Calculated results with some random noise added

compound  symmetry  system  functional  remark  result
4H-SiC  P63mc  N on C's site next to interstitial O  approximate HSE06 hybrid DFT  -  binding energy (positive if they attract) (N_C(+1) + O_i(-2) → N_C–O_i(-1)) 1.64 eV
silicon (Si)  -  tellurium-nitrogen pair (Te_Si–N_Si)  approximate HSE06 hybrid DFT  -  binding energy (positive if they attract) (Fermi level at mid-gap) 2.67 eV
alpha-alumina  -  vacancy-yttrium pair (V_Al–Y_Al)  approximate HSE06 hybrid DFT  Y_Al–v_Al can rearrange into a lower defect; v_Al can rearrange into a lower defect  binding energy (positive if they attract) (between neutral defects) 0.99 eV
hafnium silicate (HfSiO4)  I41/amd  titanium-phosphorus pair (Ti_Hf–P_Si)  approximate HSE06 hybrid DFT  -  transition level above valence band (+1/0) 2.99 eV
zinc sulfide (ZnS)  F-43m  diffusion of the Ni_Zn-V_Zn complex, zinc-blende, -2 charge state, unpaired electrons: 2  approximate r2SCAN meta-GGA  -  migration barrier (in all three dimensions) 1.26 eV
germanium (Ge)  -  vacancy-antimony pair (V_Ge–Sb_Ge)  approximate HSE06 hybrid DFT  -  binding energy (positive if they attract) (between neutral defects) 1.71 eV
IGZO (InGaZnO4)  P2/m  hydrogen-tin pair (H_i–Sn_In), an ordered alloy  approximate HSE06 hybrid DFT  -  binding energy (positive if they attract) (between neutral defects) -0.15 eV
monoclinic zirconia  P21/c  strontium-magnesium pair (Sr_Zr–Mg_Zr)  approximate HSE06 hybrid DFT  -  binding energy (positive if they attract) (Mg_Zr(-2) + Sr_Zr(-2) → Mg_Zr–Sr_Zr(-4)) -0.69 eV